Machine-learning estimates, not calculations

The Be_In–Beᵢ complex in bixbyite In₂O₃ [Ia3̄, No. 206] was studied in surrogate hybrid DFT (HSE06), where its Eb for Be_In⁰ + Beᵢ⁺² ⇌ (Be_In–Beᵢ)⁺² (energy released on pairing) equals 0.91 eV. Migration of the As_Zn–V_Zn pair in ZnTe [F4̄3m, No. 216] (zinc-blende, charge state -1) was studied in surrogate hybrid DFT (HSE06), where its migration barrier equals 1.86 eV. The B_Sr–Hf_Sr complex in tetragonal SrTiO₃ [I4/mcm, No. 140] was studied in surrogate hybrid DFT (HSE06) (remark: shallow levels aren't counted), where its (+3/+1) CTL above the VBM equals 3.13 eV. Within ML-predicted hybrid DFT (HSE06), the Hf_Ga–Hf_Ga complex in α-GaN is found to have an Eb for neutral pair from neutral constituents (energy released on pairing) of -0.17 eV.